Surrogate-model predictions

Calculations on Hf on the B sublattice with an interstitial H atom as its nearest neighbour in cubic BAs in F-43m with ML-estimated HSE06 yield a stabilization energy of the pair in Hf_B(+1) + H_i(+1) → Hf_B–H_i(+2) of 0.05 eV.